Estimates, from a fitted model

For each compound: ML-estimated Debye temperature [K]; ML-estimated thermal conductivity [W m⁻¹ K⁻¹]; ML-estimated highest optical mode frequency [cm^-1]
HfAl1.6Cu0.4 = 380, 20.1, 430
Tb2MgCo2 = 240, 9.5, 260
CoRuAsO = 383, 12.1, 500
EuSi4 = 389, 7.2, 460
TbAsTe = 262, 1.72, 220
Cu4GdTl = 263, 1.81, 240
BaCr2Pb2 = 160, 2.44, 200
Al1.01Co0.4802Si0.0148Ni0.495 = 540, 42.7, 370
Ir0.551Al0.029Rh0.36Se2 = 239, 3.40, 280
FeSn2As2 = 268, 2.84, 240
Mo0.96Pd0.04 = 428, 72, 280
LuGa2Sn (space group #225) = 239, 29.4, 190
Na2Cu (space group #140) = 194, 87, 210
Ce0.42La2.58C4 = 306, 2.43, 1100